La2Y17Te6I9O36 (C2/m) by ML-r2SCAN meta-GGA → energy spacing of the two uppermost valence bands 0.022 eV
Sr2Mn2Al9Mo10 (Cmmm) by ML-r2SCAN meta-GGA → degree of spin polarization of the current 2 %
La3Sc8Ga3Rh2 (P3m1) by ML-r2SCAN meta-GGA → density of states at the Fermi level 0.708 per eV per atom
GaP(110) with a Bi2Te2S(0001) overlayer by ML-r2SCAN+rVV10 → interface dipole -0.27 eV
SmVO4 (Pmmm) by ML-r2SCAN meta-GGA → vibrational contribution to the free energy at 100 K 68.9 meV per atom
K2InCl4F (P4/mmm) by ML-r2SCAN+rVV10 → density of states effective mass of holes 4.7 mₑ
Sr2Rh4MgGe3 (P-4m2) by ML-r2SCAN meta-GGA → v_l 4.81 km s⁻¹
Mn3CdO8 (Immm) by ML-HSE06 hybrid DFT → spontaneous magnetization 0.573 T
La2Ga2Si12B3 (P4mm) by ML-r2SCAN meta-GGA → reflectivity at the dip wavelength 52.0 %
Cs2KHf3Ag3S9 (Cmc2_1) by ML-GW (G₀W₀@r2SCAN) → estimated smallest direct gap including spin–orbit coupling (SOC) 2.76 eV
LaGeS (I4/mmm) by ML-r2SCAN+rVV10 → density ρ 5.66 g/cm3
Ti6Ir5Rh (C2/m) by ML-r2SCAN meta-GGA → A_U 0.32